Rough figures, taken from calculations and perturbed at random.

We report the approximate r2SCAN meta-GGA impurity segregation energy (interface minus bulk In₀.₅Ga₀.₅P) for the N-on-P substitutional defect at the interface of In₀.₅Al₀.₅P on (001)-oriented In₀.₅Ga₀.₅P (areal density 1.55 × 10¹⁴ cm⁻²) as -0.6 eV.
The table lists the approximate r2SCAN meta-GGA impurity segregation energy (interface minus bulk Si₀.₅Ge₀.₅) for C substituting for Ge or Si at the Si₀.₅Ge₀.₅/Si(110) heterointerface (areal density 1.19 × 10¹⁴ cm⁻²) (remark: the alloy is an ordered stand-in) as -0.2 eV.
According to approximate r2SCAN meta-GGA, the impurity segregation energy (interface minus bulk In₀.₅Al₀.₅P) for the Te-on-P substitutional defect at the interface of In₀.₅Al₀.₅P on (001)-oriented In₀.₅Ga₀.₅P (areal density 1.55 × 10¹⁴ cm⁻²) equals -0.2 eV.
Approximate r2SCAN meta-GGA predicts the impurity segregation energy (interface minus bulk GaAs) for Al₀.₅Ga₀.₅As on GaAs(001) with F incorporated interstitially at the interface (areal density 1.56 × 10¹⁴ cm⁻²) to be about -0.89 eV.
Entry for AlAs on GaAs(001) with F incorporated interstitially at the interface (areal density 1.56 × 10¹⁴ cm⁻²): approximate r2SCAN meta-GGA impurity segregation energy (interface minus bulk GaAs) = about -0.78 eV.
Density functional theory with approximate r2SCAN meta-GGA puts the impurity segregation energy (interface minus bulk AlAs) for interfacial In occupying Al or Ga lattice sites in the AlAs/GaAs(001) heterostructure (areal density 1.56 × 10¹⁴ cm⁻²) at about -0.03 eV.
Modelling interstitial lithium at the interface of Si₀.₅Ge₀.₅ grown on (001)-oriented germanium (areal density 1.55 × 10¹⁴ cm⁻²) (remark: the alloy is an ordered stand-in) with approximate r2SCAN meta-GGA, one finds that the dopant segregation energy (interface minus Ge bulk) is -0.03 eV.
The value we adopt for the approximate r2SCAN meta-GGA impurity segregation energy (interface minus bulk In₀.₅Ga₀.₅P) of In₀.₅Al₀.₅P on In₀.₅Ga₀.₅P(001) with F incorporated interstitially at the interface (areal density 1.55 × 10¹⁴ cm⁻²) is about -0.56 eV.
If approximate r2SCAN meta-GGA is used for Al substituting for Ge or Si at the Si₀.₅Ge₀.₅/Si(111) heterointerface (areal density 1.95 × 10¹⁴ cm⁻²) (remark: the alloy is an ordered stand-in), the resulting dopant segregation energy (interface minus Si bulk) is -0.3 eV.
If approximate r2SCAN meta-GGA is used for the Ge/Si(111) heterostructure with an interfacial Ge or Si atom replaced by Pb (areal density 1.95 × 10¹⁴ cm⁻²), the resulting dopant segregation energy (interface minus Ge bulk) is -0.04 eV.
Within the approximate HSE06 hybrid DFT approximation, the dopant segregation energy (interface minus Si bulk) for Ga substituting for Ge or Si at the Si₀.₅Ge₀.₅/Si(111) heterointerface (areal density 1.95 × 10¹⁴ cm⁻²) (remark: the alloy is an ordered stand-in) takes the value about -0.31 eV.
This section concerns H as an interstitial at the interface of Si0.5Ge0.5 on Si(111) (1.95×10¹⁴ per cm²) (remark: the alloy is an ordered stand-in), whose impurity segregation energy (interface minus bulk Si₀.₅Ge₀.₅) in approximate HSE06 hybrid DFT is 0.0 eV.
The predicted dopant segregation energy (interface minus Si bulk) for C substituting for Ge or Si at the Si₀.₅Ge₀.₅/Si(110) heterointerface (areal density 0.6 × 10¹⁴ cm⁻²) (remark: the alloy is an ordered stand-in), using approximate r2SCAN meta-GGA, is -0.16 eV.
Using approximate HSE06 hybrid DFT, we find that the dopant segregation energy (interface minus Si bulk) for O_i at the Ge/Si(110) heterointerface (areal density 1.59 × 10¹⁴ cm⁻²) is about 0.0 eV.
The approximate r2SCAN meta-GGA prediction for the impurity segregation energy (interface minus bulk In₀.₅Ga₀.₅As) of the N-on-As substitutional defect at the interface of In₀.₅Al₀.₅As on (001)-oriented In₀.₅Ga₀.₅As (areal density 0.72 × 10¹⁴ cm⁻²) is about -0.68 eV.
We report the approximate r2SCAN meta-GGA dopant segregation energy (interface minus Si bulk) for O_i at the Ge/Si(110) heterointerface (areal density 1.59 × 10¹⁴ cm⁻²) as about -0.04 eV.
For the Ge/Si(001) heterostructure with an interfacial Ge or Si atom replaced by S (areal density 1.69 × 10¹⁴ cm⁻²), the approximate HSE06 hybrid DFT dopant segregation energy (interface minus Ge bulk) is about -0.01 eV.
In this work, the impurity segregation energy (interface minus bulk GaN) for interfacial Mn occupying Al or Ga lattice sites in the Al₀.₂₅Ga₀.₇₅N/GaN(0001) heterostructure (areal density 2.85 × 10¹⁴ cm⁻²) at the approximate HSE06 hybrid DFT level is -0.03 eV.
